amorphous Ga6Te94 by ML-r²SCAN+rVV10 (remark: a learned potential made the glass) -> energy of formation from the elements 0.07 eV/atom
a-Zr$_{0.89}$Y$_{0.07}$Ta$_{0.04}$O$_{1.98}$ by ML-r²SCAN with HSE06's shift (remark: a learned potential made the glass; this method failed a lab check) -> predicted E$_{Tauc}$ 5.03 eV
MgGa4SnSi3O15 [P21/m], (001) surface by ML-DFT-r2SCAN -> E$_{vac}$ − E$_{VBM}$ 8.00 eV
Pd$_5$Tl$_3$ [Pbcm], V$_{\mathrm{Pd}}^{×}$, under palladium-rich conditions by ML-DFT-r2SCAN -> formation energy 0.26 eV